Within ML-HSE06 + spin-orbit coupling, the InAs₁₋ₓPₓ (x = 0.25)/InₓAl₁₋ₓP (x = 0.5625) interface grown on GaAs(001) (remark: this method failed a lab check) is found to have a ΔEc (In₀.₅₆₂₅Al₀.₄₃₇₅P relative to InAs₀.₇₅P₀.₂₅) of 0.7 eV.